ML estimates for known or invented materials (not first-principles results):

Au<sub>2</sub>Pd<sub>3</sub>Zr<sub>2</sub> (C2/m) by ML-DFT (r2SCAN) → plasma frequency 3.52 eV
MoZr<sub>8</sub>Mg<sub>14</sub>N<sub>6</sub> (P-3m1) by ML-DFT (r2SCAN) → plasma energy in r2SCAN 3.05 eV
Ni<sub>2</sub>Co<sub>2</sub>TbB (Cmm2) by ML-DFT (r2SCAN) → plasma frequency 2.42 eV
LaRh2Cu4 (I4/mmm) by ML-DFT (r2SCAN) → plasma frequency 3.75 eV
Zn<sub>2</sub>MgLa (Cmcm) by ML-DFT (r2SCAN) → plasma frequency 3.36 eV
Nb<sub>2</sub>Sr<sub>3</sub>O<sub>7</sub> (I4/mmm) by ML-r²SCAN+rVV10 → plasma frequency 3.49 eV
PtPdZn<sub>8</sub> (R3m) by ML-DFT (r2SCAN) → plasma frequency 6.82 eV
ScCo<sub>3</sub> (Cmmm) by ML-DFT (r2SCAN) → plasma frequency 4.26 eV
Zn<sub>3</sub>HfPr<sub>2</sub>O<sub>4</sub> (I4/mmm) by ML-DFT (r2SCAN) → plasma frequency 4.13 eV
In<sub>4</sub>YSc (P6/mmm) by ML-DFT (r2SCAN) → plasma frequency 4.67 eV
Pb<sub>2</sub>Rh<sub>6</sub>B (Fm-3m) by ML-DFT (r2SCAN) → plasma frequency 3.66 eV
RaBa<sub>2</sub>Sb<sub>2</sub> (P4/mbm) by ML-r²SCAN+rVV10 → plasma frequency 0.48 eV
Ti<sub>3</sub>Zr<sub>4</sub>B<sub>6</sub>C<sub>4</sub> (P4/mmm) by an ML model of the bands' velocities (r²SCAN, with PBEsol's spin-orbit correction) → plasma energy in r2SCAN 3.44 eV
In<sub>2</sub>MgBa (R-3m) by ML-DFT (r2SCAN) → plasma frequency 3.11 eV
Zn<sub>2</sub>Pt<sub>2</sub>La (P2<sub>1</sub>/m) by ML-DFT (r2SCAN) → plasma frequency 4.13 eV
Dy2AlGe2 (R-3m) by ML-DFT (r2SCAN) → plasma frequency 3.79 eV
Co<sub>5</sub>ZnNb<sub>2</sub>Mn<sub>4</sub> (P3m1) by ML-DFT (r2SCAN) → plasma frequency 2.06 eV
Mn2Nb5FeGe7 (P41212) by ML-DFT (r2SCAN) → plasma frequency 1.81 eV
LiPmSmZn (P4mm) by ML-DFT (r2SCAN) → plasma frequency 2.87 eV
Cu<sub>5</sub>V<sub>2</sub>O<sub>6</sub> (Pm-3m) by ML-r²SCAN+U → plasma frequency 1.46 eV
CdZr<sub>8</sub>GeN<sub>7</sub> (C2/m) by ML-DFT (r2SCAN) → plasma frequency 3.35 eV
Rh<sub>4</sub>Mg<sub>3</sub>Ca (Pmma) by ML-DFT (r2SCAN) → plasma frequency 5.19 eV
Ca<sub>2</sub>Rh<sub>2</sub>AsHf (Pmc2<sub>1</sub>) by ML-DFT (r2SCAN) → plasma frequency 2.50 eV
Pt7Ga (P-6) by ML-DFT (r2SCAN) → plasma frequency 4.41 eV
Ca<sub>8</sub>Mg<sub>24</sub>SiPd<sub>2</sub> (P-4m2) by ML-DFT (r2SCAN) → plasma frequency 3.69 eV
CuPdCaNd (Amm2) by ML-DFT (r2SCAN) → plasma frequency 3.94 eV
Ru<sub>8</sub>In<sub>7</sub>AlMg<sub>3</sub>Hf<sub>5</sub> (C2) by ML-DFT (r2SCAN) → plasma frequency 1.66 eV
Cu2ZnAu6 (P63/mmc) by ML-DFT (r2SCAN) → plasma frequency 7.13 eV
GaCa<sub>2</sub> (Pnma) by ML-DFT (r2SCAN) → plasma frequency 2.04 eV
Th<sub>3</sub>MnS<sub>6</sub> (R3) by ML-DFT (r2SCAN) → plasma frequency 1.29 eV
Ba2Mg3SnY4 (P-4m2) by ML-DFT (r2SCAN) → plasma frequency 1.92 eV
La13Sn7Te6O6 (P4/nmm) by ML-r²SCAN+rVV10 → plasma frequency 2.38 eV